Estimated by a model fitted to DFT

1. Hf (0001) in contact with YAlO3 (100) (orthorhombic perovskite structure): surrogate r2SCAN+rVV10 (remark: this method failed a lab check: a work of adhesion's change between two substrates) W_sep 2.26 J/m2
2. SiC (100) (F-43m) with a B2 YAg (111) overlayer: surrogate r2SCAN+rVV10 (remark: this method failed a lab check: work of separation) W_sep 3.95 J/m2
3. B2 TbMg (100) with a bcc W (110) overlayer: surrogate r2SCAN+rVV10 W_sep 3.37 J/m2
4. Im-3m Cr(111) on Fm-3m Li2Se(111): surrogate r2SCAN+rVV10 (remark: this method failed a lab check: work of separation) W_sep 1.53 J/m2
5. pyrochlore Ca2Ta2O7 (110) with an orthorhombic Sr2SnS4 (010) overlayer: surrogate r2SCAN+rVV10 W_sep 0.91 J/m2
6. monoclinic SrGa4O7 (100) with a trigonal Hf2N2S (01-11) overlayer: surrogate r2SCAN+rVV10 W_sep 1.56 J/m2
7. Zn (0001) in contact with VSi-terminated V3Si (001) (A15 structure): surrogate r2SCAN+rVV10 (remark: this method has passed no lab check, and failed one on pairs that react) W_sep 2.75 J/m2
8. P63/mmc Tl(0001) on Fm-3m VH2(110): surrogate r2SCAN+rVV10 W_sep 1.23 J/m2
9. α-Ti2Se (100) with a tetragonal Ta5Si3 (211) overlayer: surrogate r2SCAN+rVV10 W_sep 3.43 J/m2
10. Co (0001) in contact with Sr2TiO4 (001) (K2NiF4 structure): surrogate r2SCAN+rVV10 (remark: this method failed a lab check: a work of adhesion's change between two substrates) W_sep 1.06 J/m2
11. RuAl (110) in contact with WO2 (111) (tugarinovite structure): surrogate r2SCAN+rVV10 (remark: this method has passed no lab check, and failed one on pairs that react) W_sep 2.29 J/m2
12. trigonal SnS2 (0001) with a tetragonal CdZnTe2 (001) [zincblende (100)] overlayer: surrogate r2SCAN+rVV10 W_sep 0.23 J/m2